Rough figures, taken from calculations and perturbed at random

orthorhombic YF3, Li(i) with charge +1
functional: approximate r2SCAN
migration energy (along [0 1 0]): 0.84 eV

3C-SiC, Ar on interstitial sites [0]
functional: approximate r2SCAN
rate-limiting migration barrier (in all three dimensions): 1.81 eV